A fitted model's guesses for known or invented materials

Task: estimate the ML-r2SCAN+rVV10 with HSE06 band edges result for P-3m1 PtSe2 (0001) on a R3m Sb2TeSe2 (0001) substrate (remark: this method failed a lab check).
Answer: E_c − E_F at the interface 0.16 eV

Q: What does ML-r2SCAN+rVV10 with HSE06 band edges give for Fm-3m TbAs (100) on a P63/mmc BN (0001) substrate, fit 2 (remark: this method failed a lab check; 4f levels left out)?
A: The E_c − E_F at the interface is 2.51 eV.

Task: estimate the ML-r2SCAN+rVV10 with HSE06 band edges result for Im-3m Ta(110) on P63mc AlN(0001)B, fit 2 (remark: this method failed a lab check).
Answer: E_c − E_F at the interface 1.73 eV

Task: estimate the ML-r2SCAN+rVV10 with HSE06 band edges result for I4/mcm W5Si3 (110) on a Fm-3m KCl (100) substrate (remark: this method failed a lab check).
Answer: E_c − E_F at the interface 2.20 eV